Estimated by a model fitted to DFT

## ZnO, As_O + V_O complex in charge state +1, wurtzite
estimated r2SCAN results
migration barrier: 1.84 eV

## Si2N2O [Cmc21], interstitial H next to interstitial vanadium (V, which isn't a vacancy)
ML-predicted HSE06 results
binding energy (positive if they attract) (H_i(+1) + vanadium_i(+3) → H_i–vanadium_i(+4)): -1.68 eV

## baddeleyite (ZrO2), single Sc atom replacing Zr adjacent to Ba substituting for Zr
ML-HSE06 results
remark: shallow levels aren't counted
location of ε(-1/-3) above the valence band edge: 2.02 eV

## α-Al2O3, Be on Al's site next to Zr on Al's site
ML-predicted HSE06 results
binding energy (positive if they attract) (Be_Al(+1) + Zr_Al(+1) → Be_Al–Zr_Al(+2)): 0.06 eV

## silicon, Ag occupying one Si site in the first coordination shell of As at a site normally held by Si
estimated HSE06 results
remark: shallow levels aren't counted
E_C − ε(+1/0): 0.82 eV

## cuprite Cu2O, P_O-Ti_Cu complex
surrogate HSE06 results
remark: shallow levels aren't counted
transition level below conduction band (+1/0): 1.8 eV

## 4H-SiC, C vacancy as a nearest neighbour of an interstitial F atom
ML-HSE06 results
pair binding energy at total charge +2: 3.11 eV

## polar orthorhombic HfO2 [Pca21], single C atom replacing O adjacent to one Fe atom in place of a host Hf atom
estimated HSE06 results
binding energy of the pair in charge state +6: 1.05 eV

## In2O3 [Ia-3], O-site N with an adjacent O vacancy [+3], bixbyite
surrogate HSE06 results
hopping barrier for long-range diffusion: 1.55 eV

## SiGe, ordered as zinc blende (the real alloy is random), interstitial Cr and Sn occupying one Ge site on neighbouring sites
surrogate HSE06 results
complex binding energy for total charge +1: 0.12 eV

## rhombohedral LaAlO3 [R-3c], In-on-La substitution next to Cd substituting for La
ML-HSE06 results
binding energy at E_F = the conduction band's bottom: 0.11 eV

## beta-Si3N4, Sn on Si's site next to interstitial Mn
estimated HSE06 results
remark: shallow levels aren't counted
ε(-1/-2) above the valence band maximum: 4.72 eV

## α-quartz SiO2, As_Si-O_Si complex
surrogate HSE06 results
binding energy (positive if they attract) (between neutral defects): 1.53 eV

## InGaZnO4 [P2/m], Ga_O-La_In pair, an ordered alloy
ML-HSE06 results
remark: shallow levels aren't counted
ε(0/-1) above the valence band maximum: 2.67 eV

## zinc-blende BAs, one O atom in an interstitial position and substitutional Ca on the B site side by side
ML-estimated HSE06 results
remark: shallow levels aren't counted
CBM-referenced depth of ε(+1/0): 1.43 eV

## hexagonal GeO2, S substituting for O beside a K_Ge substitution
estimated HSE06 results
remark: shallow levels aren't counted
transition level for 0/-1 relative to the VBM: 2.52 eV

## hexagonal La2O3, interstitial Cl atom next to Sr at a site normally held by La
surrogate HSE06 results
remark: shallow levels aren't counted
E(0/-1) − E_VBM: 2.67 eV

## zircon-type HfSiO4, complex of substitutional Nb on the Si sublattice and W replacing a Hf atom
estimated HSE06 results
binding energy for Nb_Si(-1) + W_Hf(0) → Nb_Si–W_Hf(-1): 1.16 eV

## GaN, Cr_int(+1), wurtzite
estimated r2SCAN results
kinetic barrier to long-range diffusion: 1.39 eV

## C [Fd-3m], interstitial Fe atom in charge state +1, diamond-cubic
ML-estimated HSE06 results
migration barrier: 1.12 eV

## zinc-blende ZnSe [F-43m], C_Se-N_Se pair
ML-HSE06 results
remark: shallow levels aren't counted
-1/-2 level relative to the VBM: 1.11 eV

## Ge, Sb_Ge + V_Ge complex [+1], diamond-cubic
ML-estimated HSE06 results
kinetic barrier to long-range diffusion: 0.91 eV

## zinc-blende ZnS [F-43m], nitrogen at a sulfur site beside substitutional carbon on the sulfur sublattice
estimated HSE06 results
pair binding energy at total charge -1: 0.46 eV

## rutile SnO2, nearest-neighbour pair of Ca occupying one Sn site and the Ta_Sn substitutional defect
ML-HSE06 results
remark: shallow levels aren't counted
ε(+1/0) − E_V: 0.46 eV